Note: every value here is a machine-learned estimate of the named method's result; none was calculated or measured. Some random noise has been added.

For Li(110) bonded to N-ended ε-Fe2N-type Ta2N(-12-11) with 0.83 ML of H in between (remark: not checked against measurements), we find the ML-r2SCAN relaxed adhesion energy (work per area to split the interface, minimized over which surface keeps the impurity) to be about 2.26 J/m2.
ML-r2SCAN predicts the segregation energy per dopant atom for the amorphous Ti0.8Zr0.2O2/Ge(001) interface with an interstitial Al atom (remark: an idealized interface; a learned potential made the glass) to be about -5.75 eV.
Density functional theory with ML-r2SCAN puts the best-site segregation energy for interstitial Al at the interface of Si(001) with an overlayer of PdAs2 (remark: an idealized interface) at -2.7 eV.
Method: ML-HSE06; property: total binding energy (neutral cluster relative to all its separate neutral parts, positive if bound); structure: the SB3V cluster in Ge (Fd-3m); value: 2.5 eV.
Entry for Co at a site normally held by Si in the first coordination shell of the vanadium-on-Si substitution in SiGe (remark: all defects neutral): ML-HSE06 pair binding energy = about 1.32 eV.
Note on the interface between W(110) and TiSi-ended Mn5Si3-type Ti5Si3(10-11) containing Mg at a coverage of 0.39 ML (remark: this method has passed no lab check, and failed one on pairs that react): relaxed interfacial work of separation with ML-r2SCAN+rVV10 is about 2.9 J/m².
The ML-HSE06 functional places the association energy (energy released on pairing, with all species neutral) for the Li-on-Ge substitution and Ni on the Si sublattice side by side in SiGe at about 1.12 eV.
If you need the binding energy (energy released when two neutral defects form a neutral pair) for a pair of adjacent defects in germanium comprising Te occupying one Ge site and the Bi_Ge substitutional defect, ML-HSE06 gives 0.9 eV.
As for a pair of adjacent defects in germanium comprising the Hf-on-Ge substitution and substitutional As, the neutral-state binding energy with ML-HSE06 comes out at about 1.3 eV.
Our ML-HSE06 estimate of the incremental interstitial binding energy for F at an interstitial site held at a vacancy decorated with four S on adjacent substitutional sites in germanium (remark: all defects neutral) is 1.42 eV.
The ML-r2SCAN+rVV10 relaxed work of separation (cost per unit area of detaching the film, with the impurity on the more favourable face) for the RuAl(110)/RuB2(210) (ruthenium diboride structure) interface with N at 0.83 monolayer coverage (remark: this method has passed no lab check, and failed one on pairs that react) is 2.3 J/m2.
ML-HSE06 predicts the binding energy (energy released when two neutral defects form a neutral pair) for an extra Na atom between lattice sites and interstitial Na on neighbouring sites in SiGe to be about 1.0 eV.
Applied to the Cr interstitial next to an interstitial Ta atom in SnO2 (P42/mnm), ML-HSE06 gives the binding energy (cost of moving the two defects far apart, all species neutral) as 0.0 eV.
System: a vacancy with one Sb and two Sn on neighbouring lattice sites in germanium (remark: all defects neutral); functional: ML-HSE06; cumulative binding energy: 2.54 eV.
